This document contains no calculations or measurements, only machine-learned estimates of what each named method would give. Some random noise has been added.

Question: For the Zn(0001)/CrB-structured TaB(111) interface with C at 3.7 atoms per nm² (remark: not checked against measurements), what is the relaxed separation work in estimated r2SCAN? Answer: about 2.1 J/m2.
At the estimated r2SCAN level, the relaxed separation work (lower of the values for leaving the impurity on the film or on the substrate) for Mo(110) on Mo-terminated CuAl2-structured Mo$_{2}$B(001) with 1.6 atoms/nm² of H where the two meet (remark: not checked against measurements) is 4.7 J/m2.
The estimated HSE06 number for the binding energy E<sub>b</sub> for neutral defects (positive means attraction) of a vacancy of O next to W on Sc's site in cubic Sc2O3 (Ia-3) is about 0.10 eV.
We consider a Ti interstitial paired with a Si-for-N substitution in hexagonal BN, for which the estimated HSE06 pair binding energy for neutral pair from neutral constituents (energy released on pairing) is 3.8 eV.
Method: estimated HSE06; property: binding energy (positive if they attract) (between neutral defects); structure: Bi substituting for Al neighboring Se substituting for O in rhombohedral lanthanum aluminum oxide (R-3c, #167); value: -0.1 eV.
The estimated r²SCAN+rVV10 number for the interfacial work of separation (both surfaces relaxed, impurity retained by the one that binds it more strongly) of Cr(110) on rock salt-structured VC(001) with 5.2 atoms of C per square nanometre between them (remark: this method has passed no lab check, and failed one on pairs that react) is about 2.17 J/m2.
Property: interfacial segregation energy (energy at the preferred interface site, taking the semiconductor interior as zero); system: the O_i defect at the interface between Mo$_{3}$Si and Ge(111) (remark: an idealized interface); estimated r2SCAN value: -0.8 eV.
Modelling a Hf–P defect pair (Hf_{i}–P_{Ge}) in diamond-cubic Ge (No. 227) with estimated HSE06, one finds that the pair binding energy (neutral pair from neutral constituents, > 0 is attractive) is 0.73 eV.
